Estimates from a network trained on simulations for known or invented materials (not first-principles results):

ML-DFT (r2SCAN) run on LaS2 (Pnma) finished: predicted band gap = 0.94 eV
ML-DFT (r2SCAN) run on trigonal Ta2Zn6AgPd4Au6 (P3m1) finished: predicted band gap = 0.00 eV
ML-DFT (r2SCAN) run on orthorhombic Sc5In4AgAu18 (Cmce) finished: predicted band gap = 0.00 eV
ML-r²SCAN+rVV10 run on (RbH3OH)2SiF6·2H2O (C2/c) finished: predicted band gap = 6.86 eV
ML-r²SCAN+rVV10 run on orthorhombic YO(PO3) (Aem2) finished: predicted band gap = 5.94 eV
ML-DFT (r2SCAN) run on orthorhombic Li4BaAl2P4 (Immm) finished: predicted band gap = 1.27 eV
ML-DFT (r2SCAN) run on Bi5Sb4 (Cmce) finished: predicted band gap = 0.00 eV
ML-DFT (r2SCAN) run on orthorhombic Mn4GaSi3 (Pmm2) finished: predicted band gap = 0.00 eV